Values estimated by a neural network for materials that may not exist (not simulated directly):

According to ML-r2SCAN, the (0001) surface of HfAlNi4 (P6/mmm) has a workfunction of 4.6 eV.
At the ML-HSE06 with spin–orbit coupling level, the Ge0.65625Si0.34375/Ge0.5625Si0.4375 heterojunction, coherently strained to (001)-oriented Si (remark: this method failed a lab check) shows a barrier height for electrons going from the first layer to the second layer of 0.0 eV.